Estimates, from a fitted model

For each compound: ML-estimated elastic stiffness constant C11 [GPa]; ML-estimated incompressibility [GPa]; ML-estimated thermal conductivity [W/mK]; ML-estimated Debye temperature Θ_D [K]
Ba2Al3Ni4Sb3P4 = 150 78 17.2 319
cobalt monochloride (CoCl) = 70 30.2 3.85 216
Fe2.925Ca0.081Mg0.069Al1.9C0.24Si2.76O12 (Ia-3d) = 300 172 4.10 704
MnCo6O8 = 250 181 4.84 494
RbBa4As3O12 = 100 61 1.79 313